# A fitted model's guesses for known or invented materials (not first-principles results)

ML-r2SCAN predicts that a (001)-oriented surface of triclinic ScTl3Zn2Sn2F8 (P1) has an ionization potential of 4.70 eV.
ML-r2SCAN predicts that a (0001)-oriented surface of rhombohedral MgSe2 (R-3m) has an ionization potential of 6.03 eV.
ML-r²SCAN+rVV10 predicts that a (0001)-oriented surface of trigonal PbAlSbO6 (P-31c) has an ionization potential of 7.61 eV.
ML-r2SCAN gives the (001) surface of TiSi5O12 (C2) an ionization potential of 8.16 eV.
ML-r²SCAN+rVV10 gives a (100)-oriented surface of tetragonal Hg5In4Ga4S17 (I-4) an ionization potential of 6.36 eV.
ML-r²SCAN+rVV10 predicts that a (210)-oriented surface of tetragonal Sr2SeS (P4/mmm) has an ionization potential of 4.68 eV.
ML-r²SCAN+rVV10 gives the (110) surface of BaIn4Al2Sb4Se4 (I-4m2) an ionization potential of 4.94 eV.
ML-r²SCAN+rVV10 predicts that a (100)-oriented surface of monoclinic Rb2ZrTe3 (P2_1/c) has an ionization potential of 2.45 eV.
ML-r²SCAN+rVV10 gives a (100)-oriented surface of cubic YAsO3 (P4_332) an ionization potential of 5.67 eV.
ML-r2SCAN predicts that a (0001)-oriented surface of hexagonal Li2Y(BH4)S2 (P6_3mc) has an ionization potential of 5.41 eV.
ML-r2SCAN gives a (113)-oriented surface of tetragonal GaAlP2 (P-4m2) an ionization potential of 5.73 eV.
ML-r2SCAN gives a (100)-oriented surface of monoclinic Tl2PbHfS4 (C2/c) an ionization potential of 4.40 eV.
ML-r²SCAN+rVV10 predicts that a (011)-oriented surface of orthorhombic Rb2B2O4 (Pbam) has an ionization potential of 4.41 eV.
ML-r2SCAN gives a (0001)-oriented surface of trigonal CsFeMo2O8 (P-3) an ionization potential of 5.91 eV.
ML-r2SCAN predicts that the (001) surface of In3ScP4 (I-42m) has an ionization potential of 5.39 eV.
ML-r²SCAN+U predicts that the (130) surface of Li2CaO2 (Cmc21) has an ionization potential of 4.09 eV.
ML-r²SCAN+rVV10 gives a (011)-oriented surface of orthorhombic molybdenum triiodide (MoI3) (Pmmn) an ionization potential of 5.88 eV.
ML-r2SCAN gives a (20-21)-oriented surface of hexagonal LiTaSe2 (P6_3/mmc) an ionization potential of 4.06 eV.
ML-r2SCAN predicts that a (041)-oriented surface of orthorhombic SrBO2Br (Cmcm) has an ionization potential of 6.26 eV.
ML-r2SCAN predicts that a (100)-oriented surface of monoclinic Ni2MnNb2O8 (C2/c) has an ionization potential of 4.46 eV.
ML-r2SCAN gives a (100)-oriented surface of orthorhombic Co4GePtO6 (Cmc2_1) an ionization potential of 5.02 eV.
ML-r²SCAN+U predicts that a (0001)-oriented surface of rhombohedral TlCd2GeVO7 (R-3) has an ionization potential of 5.85 eV.
ML-r²SCAN+rVV10 gives a (110)-oriented surface of monoclinic K3Sr2Hf3AsSe8 (C2/c) an ionization potential of 4.22 eV.
ML-r²SCAN+rVV10 gives a (010)-oriented surface of orthorhombic vanadium triiodide (VI3) (Pmmn) an ionization potential of 5.91 eV.
ML-r2SCAN predicts that a (130)-oriented surface of orthorhombic CoSr2O3 (Imm2) has an ionization potential of 2.72 eV.
ML-r²SCAN+rVV10 gives the (100) surface of KYP2O7 (P21/c) an ionization potential of 6.31 eV.
ML-r2SCAN gives a (100)-oriented surface of tetragonal In2GaAs3 (I-4m2) an ionization potential of 5.12 eV.
ML-r2SCAN gives a (011)-oriented surface of orthorhombic SrLaAgSe3 (Cmcm) an ionization potential of 5.30 eV.
ML-PBEsol gives a (100)-oriented surface of tetragonal Y2NF3 (I-42d) an ionization potential of 4.00 eV.
ML-r²SCAN+rVV10 predicts that a (2-1-14)-oriented surface of trigonal RbZnInCl6 (P-31c) has an ionization potential of 7.38 eV.
ML-r²SCAN+rVV10 predicts that the (02-21) surface of Fr2CsGa3Se6 (R-3m) has an ionization potential of 4.39 eV.
ML-r²SCAN+U gives a (011)-oriented surface of monoclinic Cr2Sb3O10 (P2_1/m) an ionization potential of 6.20 eV.